Every entry in this file is a machine-learned estimate of what the listed functional would return, not a calculated or measured result. Some random noise has been added.

With exchange and correlation described by estimated r2SCAN+rVV10, the relaxed film-substrate work of separation for an interface holding Cr at a coverage of 0.30 ML between Ir(001) and bixbyite-structured Y2O3(110) (remark: this method failed a lab check: a work of adhesion's change between two substrates) is about 2.0 J/m2.
In this work, the interfacial segregation energy (energy at the preferred interface site, taking the semiconductor interior as zero) for the a-Al2Si2O7/Ge(100) heterointerface hosting interstitial Ti (remark: an idealized interface; a learned potential made the glass) at the estimated r²SCAN level is about -5.2 eV.
The binding energy (positive if they attract) (between neutral defects) that estimated HSE06 assigns to a pair made of an interstitial titanium atom and selenium replacing nitrogen in BN (F-43m) is 0.89 eV.
Estimated r2SCAN+rVV10 puts the separation energy per unit area (after relaxation, impurity kept on the side that minimizes the energy) for In(101) in contact with Mn5Si3-structured Ti5Si3(10-10) across an interface containing Mn at a coverage of 1/4 ML (remark: this method has passed no lab check, and failed one on pairs that react) at about 2.0 J/m2.
